Provenance: each value below was estimated by a machine-learned model emulating the named method, and none was calculated or measured. Some random noise has been added.

The predicted stepwise interstitial binding energy for a monovacancy with two Se substituted in its first shell in silicon after capturing interstitial Ni (remark: all defects neutral), using ML-predicted HSE06, is 2.7 eV.
For a pair of adjacent defects in SiGe (F-43m) comprising a single Au atom replacing Si and interstitial B, ML-predicted HSE06 gives the complex binding energy (sum of the two neutral formation energies minus that of the neutral pair) as 1.81 eV.
Entry for substitutional Bi on the Si site at the boundary between Si(001) and a film of amorphous Zr0.7La0.3O1.85 (remark: an idealized interface; a learned potential made the glass): ML-predicted r2SCAN segregation energy (final minus initial energy as the dopant leaves the semiconductor interior for the best interface site) = about -0.4 eV.
Q: What is the ML-predicted HSE06 binding energy (separated minus paired, all defects neutral) for Zn on the La sublattice next to one N atom in place of a host O atom in La2O3 (P-3m1)? A: about 0.6 eV.
The ML-predicted HSE06 value of the complex binding energy (sum of the two neutral formation energies minus that of the neutral pair) for the nearest-neighbour pair of the P_Zn substitutional defect and an extra vanadium atom between lattice sites in ZnTe is 2.8 eV.
The ML-predicted HSE06 data give the binding energy (separated minus paired, all defects neutral) for a complex of interstitial Nb and interstitial Cr at nearest-neighbour separation in germanium as 1.7 eV.
Result for Se substituting for Si at the interface between YGe and Si(111) (remark: an idealized interface), ML-predicted r2SCAN level, best-site segregation energy (interface minus semiconductor interior): -2.58 eV.
If you need the interfacial work of separation for Bi(0001) bonded to VC(001) (rock salt structure) with C at a coverage of 2/3 ML in between (remark: this method has passed no lab check, and failed one on pairs that react), ML-predicted r2SCAN+rVV10 gives 0.6 J/m2.
In ML-predicted r2SCAN+rVV10, the relaxed separation work (lower of the values for leaving the impurity on the film or on the substrate) associated with a layer of Ta(110) on a substrate of bixbyite-type In2O3(110) with P impurities at 2.8e14 cm⁻² sandwiched between them (remark: this method failed a lab check: a work of adhesion's change between two substrates) is 2.5 J/m².
Checked the ML-predicted r2SCAN relaxed separation work for Pd(111) on ZrO2(111) (baddeleyite structure) with an amount of O equivalent to 1/2 ML where the two meet (remark: not checked against measurements) and got about 0.5 J/m2.
ML-predicted HSE06 neutral-pair binding energy for the first-neighbour pair formed by substitutional Ti on the W site and H on the Se sublattice in monolayer WSe2: about 1.2 eV.
The ML-predicted HSE06 result for the neutral-state binding energy of interstitial O next to a single Nb interstitial in SiGe is about 0.6 eV.
